ML-DFT (r2SCAN) gives Ge2MoN4 (P21/m, monoclinic) a mean linear thermal expansion at 300 K of 5.0 ppm/K. ML-r2SCAN, quasi-harmonic to first order predicts that ordered LaNdMgIn0.5Al0.5 (P-4m2, tetragonal) has a mean linear thermal expansion at 300 K by r2SCAN of 12.9 10⁻⁶/K. ML-DFT (r2SCAN) gives Ca5O21Ta4Te2 (F-43m, cubic) a mean linear thermal expansion at 300 K of 6.0 ppm/K. ML-r2SCAN+rVV10, quasi-harmonic to first order predicts that BiCe3Te2 (Immm) has a mean linear thermal expansion at 300 K by r2SCAN of 11.2 10⁻⁶/K. ML-DFT (r2SCAN) gives ordered Cd0.125Zn0.875Se (F-43m, cubic) a mean linear thermal expansion at 300 K of 7.7 ppm/K. ML-r2SCAN, quasi-harmonic to first order gives Na4ZnSeS2 (P-1) a mean linear thermal expansion at 300 K by r2SCAN of 26.6 10⁻⁶/K. ML-r2SCAN, quasi-harmonic to first order predicts that FeNiSi2 (P21, monoclinic) has a mean linear thermal expansion at 300 K by r2SCAN of 9.7 10⁻⁶/K. ML-r2SCAN, quasi-harmonic to first order gives C2La3 (Pm, monoclinic) a mean linear thermal expansion at 300 K by r2SCAN of 8.6 10⁻⁶/K. ML-DFT (r2SCAN) predicts that Fe2Si2Sr (I4/mmm, tetragonal) has a mean linear thermal expansion at 300 K of 11.7 ppm/K. ML-DFT (r2SCAN) predicts that ordered Tl3Se0.4S0.6 (R-3m, rhombohedral) has a mean linear thermal expansion at 300 K of 27.4 ppm/K. ML-r2SCAN+rVV10, quasi-harmonic to first order gives La2MnS6Zr (P21/c, monoclinic) a mean linear thermal expansion at 300 K by r2SCAN of 10.6 10⁻⁶/K. ML-r2SCAN, quasi-harmonic to first order predicts that As3Rh4 (Pnma, orthorhombic) has a mean linear thermal expansion at 300 K by r2SCAN of 9.7 10⁻⁶/K. ML-r2SCAN+rVV10, quasi-harmonic to first order gives Sr3Ca2Sb3 (P63/mcm) a mean linear thermal expansion at 300 K by r2SCAN of 16.2 10⁻⁶/K. ML-r2SCAN, quasi-harmonic to first order predicts that V-phase Nb4Ni4Si7 has a mean linear thermal expansion at 300 K by r2SCAN of 8.2 10⁻⁶/K. ML-r2SCAN, quasi-harmonic to first order gives BeO (beryllia) (F-43m, cubic) a mean linear thermal expansion at 300 K by r2SCAN of 4.8 10⁻⁶/K. ML-DFT (r2SCAN) predicts that Pd2Si2Sr (I4/mmm, tetragonal) has a mean linear thermal expansion at 300 K of 14.0 ppm/K. ML-r2SCAN+rVV10 predicts that As2CaS6SeZn (P-1, triclinic) has a mean linear thermal expansion at 300 K of 15.6 ppm/K. ML-r2SCAN, quasi-harmonic to first order predicts that C6H8CoO4 (P21/m) has a mean linear thermal expansion at 300 K by r2SCAN of 18.0 10⁻⁶/K. ML-r2SCAN+rVV10 predicts that Nb2O (P4/nmm, tetragonal) has a mean linear thermal expansion at 300 K of 6.6 ppm/K. ML-DFT (r2SCAN) gives Al5NiRh6Au6 (P-1) a mean linear thermal expansion at 300 K of 11.4 ppm/K. ML-DFT (r2SCAN) gives Cu2Al2SeO3 (C2) a mean linear thermal expansion at 300 K of 6.8 ppm/K. ML-r2SCAN, quasi-harmonic to first order gives AuIr3Y2 (R-3m, rhombohedral) a mean linear thermal expansion at 300 K by r2SCAN of 9.2 10⁻⁶/K. ML-r2SCAN, quasi-harmonic to first order gives Ti2Mn3Pt (P4332) a mean linear thermal expansion at 300 K by r2SCAN of 10.3 10⁻⁶/K. ML-r2SCAN+rVV10 predicts that ordered Ga0.5Al0.5Te (P63mc, hexagonal) has a mean linear thermal expansion at 300 K of 9.0 ppm/K.